Machine-learning estimates, not calculations

Crystal, Theory, Remark, Result
orthorhombic BiTi8O7(010) on top of orthorhombic Y3TaO7(100), surrogate r²SCAN+rVV10, this method failed a lab check: work of separation, work of separation (WoS) 1.15 J m⁻²
trigonal Er2O2Se(0001) on top of tetragonal CdZnTe2(001) [zincblende (100)], surrogate r²SCAN+rVV10, -, work of separation (WoS) 0.42 J m⁻²
cubic RuAl(100) on top of monoclinic MnPS3(001), surrogate r²SCAN+rVV10, this method failed a lab check: work of separation, work of separation (WoS) 2.85 J m⁻²
fcc Co(110) on top of orthorhombic TiGe2(010), surrogate r²SCAN+rVV10, -, work of separation (WoS) 3.57 J m⁻²
tetragonal TiGa3(112) on top of cubic Ca(100), surrogate r²SCAN+rVV10, -, work of separation (WoS) 1.7 J m⁻²
hexagonal Ta2GaC(0001) on top of 1T-PtTe2(0001), surrogate r²SCAN+rVV10, -, work of separation (WoS) 2.17 J m⁻²
hexagonal Zr5Si3(10-10) on top of bcc V(110), surrogate r²SCAN+rVV10, -, work of separation (WoS) 4.3 J m⁻²
CsCl-type PrHg(111) on top of hexagonal Sc2O2S(0001), surrogate r²SCAN+rVV10, this method failed a lab check: work of separation, work of separation (WoS) 0.88 J m⁻²
P63/mmc Ti2AlN(10-10) on P4/mmm FePt(001), surrogate r²SCAN+rVV10, -, work of separation (WoS) 2.96 J m⁻²
I4/mmm KrF2(112) on P4/nmm AgLaOS(102), surrogate r²SCAN+rVV10, -, work of separation (WoS) 1.11 J m⁻²
P41212 Ti5Si4(001) on P42/mnm MgSb2O6(100), surrogate r²SCAN+rVV10, this method failed a lab check: work of separation, work of separation (WoS) 3.82 J m⁻²
hexagonal WC(11-20) on top of hexagonal ScB2(0001), surrogate r²SCAN+rVV10, -, work of separation (WoS) 5.33 J m⁻²
cubic Fe(110) on top of orthorhombic Zr3AlN(001), surrogate r²SCAN+rVV10, -, work of separation (WoS) 3.84 J m⁻²
Pbam Y4C5(010) on I41/amd CaCrO4(100), surrogate r²SCAN+rVV10, this method failed a lab check: work of separation, work of separation (WoS) 2.92 J m⁻²
Fm-3m TaC(100) on P212121 Ag2SiO3(001), surrogate r²SCAN+rVV10, this method failed a lab check: work of separation, work of separation (WoS) 1.82 J m⁻²
hexagonal YB2(10-11) on top of trigonal Ta2C(0001), surrogate r²SCAN+rVV10, -, work of separation (WoS) 3.82 J m⁻²
C2/c Cu6Sn5(100) on R-3m RbLuO2(10-14), surrogate r²SCAN+rVV10, this method failed a lab check: work of separation, work of separation (WoS) 0.79 J m⁻²
cubic HfN(100) on top of AlB2-type YSi2(10-10), surrogate r²SCAN+rVV10, -, work of separation (WoS) 1.83 J m⁻²
hexagonal Ti2InN(0001) on top of cubic CdTe(110), surrogate r²SCAN+rVV10, this method failed a lab check: work of separation, work of separation (WoS) 2.2 J m⁻²
P63/mmc YCuO2(10-10) on Immm K2PtS2(011), surrogate r²SCAN+rVV10, -, work of separation (WoS) 0.59 J m⁻²
L12 ScRh3(111) on top of CsCl-type NdCd(110), surrogate r²SCAN+rVV10, -, work of separation (WoS) 3.23 J m⁻²
orthorhombic P(010) on top of cubic SrS(100), surrogate r²SCAN+rVV10, -, work of separation (WoS) 0.51 J m⁻²
tetragonal MnGa(001) on top of cubic CeO2(111), surrogate r²SCAN+rVV10, this method failed a lab check: work of separation, work of separation (WoS) 2.25 J m⁻²
Nb(110) deposited on SrO(110), surrogate r²SCAN+rVV10, this method failed a lab check: a work of adhesion's change between two substrates, interfacial cleavage energy 2.03 J m⁻²